These calculated values have been blurred a little, so none is exact

## monoclinic ZrO2 (space group P21/c), fluorine-strontium pair (F(O)–Sr(Zr))
approximate HSE06 hybrid DFT results
remark: the host may rearrange around F_O–Sr_Zr(+1)
trap level E_t − E_v (-/+): 1.63 eV